A fitted model's guesses for possibly hypothetical materials

Within ML-r²SCAN with HSE06 band edges, interstitial H in Ta2FePtSn2 (space group I-42d) (in the growth that favours it most) (remark: further charges may be stable) is found to have a formation energy with the Fermi level at midgap of 1.11 eV.

F$_{Se}$ in CuSrBrSe$_{3}$ (space group P2$_{1}$/m) (in the growth that favours it most) was studied in ML-r²SCAN with HSE06 band edges (remark: further charges may be stable), where its formation energy with the Fermi level at midgap equals 1.46 eV.

Within ML-r²SCAN with HSE06 band edges, v$_{Se}$ in GaAsSe (space group Pnma) (in the growth that favours it most) (remark: further charges may be stable) is found to have a formation energy with the Fermi level at midgap of 1.61 eV.

Within ML-r²SCAN+rVV10 with HSE06 band edges, Te on O's site in Bi2O2(SO3) (space group Aem2) (in the growth that favours it most) (remark: further charges may be stable) is found to have a formation energy with the Fermi level at midgap of 2.75 eV.